ML-r2SCAN+rVV10 predicts that the point defect v$_{\mathrm{S}}^{0}$ in orthorhombic ordered Sb$_{2}$Se$_{1.5}$S$_{1.5}$ (Pmc2$_{1}$, No. 26) (sulfur-rich environment) has a formation energy of 1.65 eV.